Estimated by a model fitted to DFT

Bi on Ge's site next to N on Ge's site in diamond-cubic Ge (space group Fd-3m) was studied in ML-predicted HSE06, where its binding energy Eb ((Bi_Ge-N_Ge)^× from Bi_Ge^• + N_Ge′, isolated defects minus complex) equals 1.32 eV. The iron-tin pair (Fe_i–Sn_Sr) in antiferrodistortive strontium titanium oxide was studied in ML-HSE06, where its binding energy Eb ((Sn_Sr-Fe_i)^••••• from Sn_Sr^•• + Fe_i^•••, isolated defects minus complex) equals 0.12 eV. The carbon-carbon pair (CGa–CGa) in monoclinic gallia was studied in ML-estimated HSE06, where its binding energy Eb ((C_Ga-C_Ga)′′ from C_Ga^• + C_Ga^• + 4 e⁻, isolated defects minus complex) equals 2.37 eV. The vacancy-carbon pair (VSn–CO) in rutile stannic oxide was studied in ML-HSE06 (remark: shallow levels aren't counted), where its trap level Et − Ev (4+/3+) equals 1.17 eV. Within ML-HSE06, S on Si's site next to Sb on Si's site in zinc-blende SiGe (space group F-43m) (an ordered alloy) is found to have a binding energy Eb ((S_Si-Sb_Si)^••• from S_Si^•• + Sb_Si^•, isolated defects minus complex) of -0.52 eV. Within ML-HSE06, O migration by the vacancy mechanism in ZnTe (space group F-43m) (zinc-blende, on Te's site, paired with a vacancy of Te, charge +1) is found to have a migration barrier of 1.94 eV. Within ML-estimated HSE06, Al on Ge's site next to Cu on Ge's site in rutile GeO2 (space group P42/mnm) is found to have a binding energy Eb ((Al_Ge-Cu_Ge)^× from Al_Ge^× + Cu_Ge^×, isolated defects minus complex) of 0.83 eV. Within ML-HSE06, the vacancy-indium pair (VN–InAl) in wurtzite aluminium nitride (space group P6_3mc) is found to have a binding energy Eb ((In_Al-Vac_N)^• from In_Al^× + Vac_N^•, isolated defects minus complex) of 0.83 eV.